Co4WF12 [I4/mmm] was studied in ML-r2SCAN+U, where its electron effective mass equals 18.7 mₑ.
Within ML-r2SCAN+rVV10, AgBaMoS4 [P2/m] is found to have an incompressibility of 38.7 GPa.
a GaTi gate on amorphous HfSiO4, interfacial oxygen 7 nm⁻² was studied in ML-DFT (r2SCAN) (remark: a learned potential made the glass), where its unrelaxed interfacial separation energy per unit area equals 1.99 J/m².
Within an ML model of a learned potential, non-crystalline Si0.42Al0.36Y0.22O1.02N0.46 is found to have a ρ of 3.44 g/cm3.
a largely disordered CaPt gate on amorphous ZrO2 was studied in ML-DFT (r2SCAN) (remark: a learned potential made the glass; this method failed a lab check), where its effective work function equals 3.54 eV.
FrRb4F5 [C2/m] was studied in ML-DFT (r2SCAN), where its electron effective mass equals 0.46 mₑ.
AcPtGa2 [I4/mmm] was studied in ML-DFT (PBEsol), where its incompressibility equals 84 GPa.
AlN/In0.125Al0.375Ga0.5N on Al0.35Ga0.65N(10−10) was studied in ML-HSE06 with spin–orbit coupling (remark: this method failed a lab check), where its conduction band discontinuity ΔE_c (positive if higher in In0.125Al0.375Ga0.5N) equals -1.20 eV.
Within ML-r2SCAN+rVV10, YOH [P21/c] is found to have a modulus of rigidity (G) of 64 GPa.
Within ML-r2SCAN with HSE06 band edges, an oxygen vacancy (VO) in Ba2PtO4 [I4/mmm] (remark: further charges may be stable) is found to have a (1+/0) CTL above the VBM of 0.76 eV.
Nb2N [P-3m1] was studied in ML-DFT (r2SCAN), where its modulus of rigidity (G) equals 112 GPa.
Within ML-r2SCAN+rVV10 with HSE06 band edges, Sb(0001) on GaPO4(01−12) (berlinite structure) is found to have an electron Schottky barrier of 2.20 eV.
Within ML-r2SCAN+rVV10 with HSE06 band edges, a ZnAs(100) (Pbca)/Cu3TaS4(100) (P-43m) stack is found to have a valence band discontinuity ΔE_v (positive if higher in ZnAs) of 0.78 eV.
Within ML-DFT (r2SCAN), BaSn3Ge2S2O16 [P3] is found to have a predicted E_gap of 3.34 eV.
Within ML-r2SCAN+rVV10 with HSE06 band edges, Al(001) in contact with AlF3(11−20) is found to have an electron Schottky barrier of 1.58 eV.
Within ML-DFT (r2SCAN), a (001)-oriented surface of TiNbBi2 [P-4m2] is found to have a vacuum work function of 4.35 eV.
Ti3NTe [Cmcm] was studied in ML-DFT (r2SCAN), where its predicted E_gap equals 0.00 eV.
Within ML-r2SCAN+rVV10 with HSE06 band edges, Fm-3m ZrN(100) on R-3c ScBO3(10-14), fit 2 (remark: this method failed a lab check) is found to have an electron Schottky barrier of 1.07 eV.
Within ML-DFT (r2SCAN), TiCu2Al deposited on GaN(0001) is found to have an areal energy density of the interface of 0.92 J/m².
Within ML-DD-RSH-CAM, a scandium self-interstitial (Sc_i) in Sc4Al2O9 [P-3c1] (remark: further charges may be stable) is found to have a (1+/0) CTL above the VBM of 6.82 eV.
Within ML-DFT (r2SCAN), amorphous Si42La36Ti22 oxide (remark: a learned potential made the glass) is found to have a ΔE_f of -3.29 eV per atom.
Aluminum replacing magnesium (AlMg) in spinel magnesium orthogermanate (in the growth that favours it most) was studied in ML-r2SCAN with HSE06 band edges (remark: further charges may be stable), where its defect formation energy E^f for a mid-gap Fermi level equals -0.49 eV.
Bismuth replacing lead (BiPb) in lead monosulfide [Fm-3m] was studied in ML-hybrid DFT (HSE06) (remark: further charges may be stable), where its (0/1-) CTL above the VBM equals 0.94 eV.
Within ML-DFT (r2SCAN), the (10-11) surface of Sc3Au2Sn2 [R-3m] is found to have a H adsorption energy (r2SCAN) of -0.51 eV.